# Predictions of a model fitted to DFT for known or invented materials (not simulated directly)

With ML-DFT-r2SCAN, we obtain for Sr₃PtAu (C2/m) a reflectance (550 nm) of 48.1 %.
With ML-DFT-r2SCAN, we obtain for Sc₅CoRh₄ (P4/mmm) a reflectance (550 nm) of 43.9 %.
Calculations on Ba₆Zr₂Co₂SbIr₆N₃ (I4/mmm) with ML-DFT-r2SCAN yield a reflectance (550 nm) of 42.7 %.
Calculations on Y₆Sn₂AsSe₃ (C2/m) with ML-r²SCAN+rVV10 yield a reflectance (550 nm) of 34.1 %.
With ML-DFT-r2SCAN, we obtain for Rh2InAl (Fm-3m) a reflectance (550 nm) of 46.0 %.
With ML-DFT-r2SCAN, we obtain for La₂Ni₉Al (Cmmm) a reflectance (550 nm) of 61.8 %.
Calculations on CuNi₁₂BiN₂ (P3) with ML-DFT-r2SCAN yield a reflectance (550 nm) of 51.8 %.
With ML-DFT-r2SCAN, we obtain for Ni12CaSb3 (P4/mmm) a reflectance (550 nm) of 60.3 %.
With ML-DFT-r2SCAN, we obtain for Y₂Rh₃InGe₄ (P-4m2) a reflectance (550 nm) of 44.3 %.
With ML-DFT-r2SCAN, we obtain for Pd₄₈Zn₆As (Pmm2) a reflectance (550 nm) of 65.0 %.
With ML-DFT-r2SCAN, we obtain for La₃Sc₂Cu₉Sn₅Pd₆ (P3m1) a reflectance (550 nm) of 47.3 %.
With ML-DFT-r2SCAN, we obtain for CaY₅Al₄ (P4/mmm) a reflectance (550 nm) of 58.2 %.
With ML-DFT-r2SCAN, we obtain for NiIr₂O₅ (I4/mmm) a reflectance (550 nm) of 30.8 %.
With ML-DFT-r2SCAN, we obtain for RbAgF₃ (I4/mcm) a reflectance (550 nm) of 42.0 %.
With ML-DFT-r2SCAN, we obtain for PtNi₄Pd₃ (I4/mmm) a reflectance (550 nm) of 68.8 %.
Calculations on Mn₃PdO (Pm-3m) with ML-DFT-r2SCAN yield a reflectance (550 nm) of 47.2 %.